Approximate values: calculated results with some random noise added.

For reference, the approximate DFT (r2SCAN) transition level above valence band (-2/-3) for Si on Zr's site next to Ti on Zr's site in monoclinic ZrO2 (P21/c) (remark: some electrons of Si_Zr–Ti_Zr(-2) may be the host's own; some electrons of Si_Zr–Ti_Zr(-3) may be the host's own) is 4.41 eV.
What does approximate DFT (r2SCAN) give for the transition level above valence band (-1/-2) of the Al–Y complex (Al_Si–Y_Zr) in zircon-type ZrSiO₄? about 0.16 eV.
Going by approximate hybrid DFT (HSE06), the transition level above valence band (-2/-4) for the F–Ge complex (F_O–Ge_La) in hexagonal lanthanum sesquioxide (remark: the host may rearrange around F_O–Ge_La(-2)) should be about 4.58 eV.
Checked the approximate PBE0 transition level above valence band (0/-1) for Ga on Al's site next to Zn on Al's site in wurtzite AlN (P63mc) and got about 1.34 eV.
For the transition level above valence band (+7/+5) of C on O's site next to interstitial H in HfZrO4 (Pc, an ordered alloy) (remark: the host may rearrange around C_O–H_i(+7); C_O–H_i(+7) may not be converged), approximate PBE0 yields 2.68 eV.
The approximate PBE0 prediction for the transition level above valence band (-2/-3) of the Ti–H complex (Ti_Hf–Hᵢ) in HfZrO₄ (hafnium zirconate) (#7, an ordered alloy) is about 5.48 eV.
Evaluating the transition level above valence band (-2/-3) for the Si–W complex (Si_Hf–W_Hf) in monoclinic hafnium(IV) oxide (remark: some electrons of Si_Hf–W_Hf(-3) may be the host's own) with approximate PBE0 gives 6.1 eV.
At the approximate hybrid DFT (HSE06) level, the transition level above valence band (-3/-4) for the Zn–Zn complex (Zn_Sn–Zn_Sn) in rutile tin(IV) oxide (#136) (remark: Zn_Sn–Zn_Sn(-4) may not be converged) is about 2.47 eV.
In this work, the transition level above valence band (+2/+1) for the F–O complex (F_O–Oᵢ) in β-gallium sesquioxide (#12) (remark: the host may rearrange around F_O–O_i(+2); the host may rearrange around F_O–O_i(+1)) at the approximate PBE0 level is about 1.50 eV.
For Al on Si's site next to C on Si's site in β-Si3N4 (P63/m), the transition level above valence band (0/-1) at the approximate PBE0 level of theory is about 1.93 eV.
What does approximate DFT (r2SCAN) give for the transition level above valence band (-1/-2) of Al on Ge's site next to N on O's site in alpha-quartz GeO2 (P3121)? about 3.27 eV.
For reference, the approximate PBE0 transition level above valence band (-2/-3) for B on Si's site next to C on O's site in alpha-quartz SiO2 (P3221) (remark: B_Si–C_O(-3) has rearranged away from the named sites; B_Si–C_O(-3) may not be converged) is about 6.54 eV.
The approximate hybrid DFT (HSE06) prediction for the transition level above valence band (+2/+1) of a complex of a substitutional Au atom and the vanadium interstitial in diamond cubic elemental silicon is -0.09 eV.
In the case of the In–In complex (In_Ge–In_Ge) in germanium-I, the transition level above valence band (0/-1) from approximate DFT (r2SCAN) is about 0.21 eV.
